Estimates, from a fitted model

For each compound: ML-estimated Debye temperature [K]; ML-estimated polycrystalline shear modulus [GPa]; ML-estimated thermal conductivity k [W/(m K)]
BaCo2Ir9 = 296 114 17.2
intermetallic Pr3Sn2Ru = 208 29.8 2.73
HfTaTiNbAl = 258 57 16.0
intermetallic SrBi2 = 148 17.4 11.0
thulium gold germanide (TmAu2Ge2) = 204 28.8 19.5
intermetallic GdNi2Sn = 262 38.9 11.5
gold tungsten selenide (Au0.81W0.19Se2) = 162 17.1 1.31
Ti(TeO3)2 = 310 31.2 1.36
intermetallic MgLaSn = 249 34.1 5.6
intermetallic KBi = 127 8.0 4.20
intermetallic Fe3Co0.8Ni0.2Al4 = 574 95 10.1
calcium rhenium ruthenium oxide (Ca2ReRuO6) = 473 72 3.71
intermetallic Nb0.71Ta0.29 = 258 43.3 43.3
Na0.8FeAs0.8P0.2 = 287 30.3 3.76
intermetallic Bi3Pd = 129 14.9 10.9
intermetallic YbCo2Pb = 210 37.7 15.8